Task: estimate the ML-r²SCAN result for Hf₂O(VO₄)₂ (100) in Cmce.
Answer: E_surf 0.58 J/m2

Q: What does ML-r²SCAN give for the (001) surface of Fe2TaAl in Cm?
A: The E_surf is 2.41 J/m2.